a-S-Sb-Si (22 at.% Sb and 13 at.% Si, balance S) | ML-r²SCAN+D3 (remark: a learned potential made the glass) | formation energy: -0.38 eV/atom
amorphous tantalum magnesium oxide (Ta0.84Mg0.16O2.26) | ML-r²SCAN (remark: a learned potential made the glass) | formation energy: -2.86 eV/atom
a-Te-Ge-Ga (7 at.% Ge and 5 at.% Ga, balance Te) | ML-r²SCAN+D3 (remark: a learned potential made the glass) | formation energy: 0.06 eV/atom
amorphous silicon magnesium yttrium titanium oxide (Si0.43Mg0.32Y0.19Ti0.06O1.585) | ML-r²SCAN (remark: a learned potential made the glass) | formation energy: -3.13 eV/atom
non-crystalline Mg<sub>0.46</sub>Si<sub>0.38</sub>Y<sub>0.16</sub>O<sub>x</sub> | ML-r²SCAN (remark: a learned potential made the glass) | formation energy: -3.10 eV/atom
amorphous silicon lanthanum oxide (Si0.55La0.45O1.775) | ML-r²SCAN (remark: a learned potential made the glass) | formation energy: -3.32 eV/atom
amorphous aluminum silicon scandium oxide (Al0.58Si0.31Sc0.11O1.655) | ML-r²SCAN (remark: a learned potential made the glass) | formation energy: -3.12 eV/atom
amorphous Si81Sr19 oxynitride with 9% N | ML-r²SCAN (remark: a learned potential made the glass) | formation energy: -2.80 eV/atom
amorphous Ga74Te26 | ML-r²SCAN+D3 (remark: a learned potential made the glass) | formation energy: -0.30 eV/atom
amorphous silicon magnesium aluminum lanthanum oxide (Si0.51Mg0.29Al0.12La0.08O1.61) | ML-r²SCAN (remark: a learned potential made the glass) | formation energy: -3.03 eV/atom
amorphous Si50Y34Al16 oxide | ML-r²SCAN (remark: a learned potential made the glass) | formation energy: -3.26 eV/atom
amorphous strontium silicon oxide (Sr0.69Si0.31O1.31) | ML-r²SCAN (remark: a learned potential made the glass) | formation energy: -3.15 eV/atom